ML-r2SCAN+rVV10 with HSE06 band edges predicts that Bi(0001) on Sr-terminated SrZrO3(101) has an n-type Schottky barrier of 2.92 eV.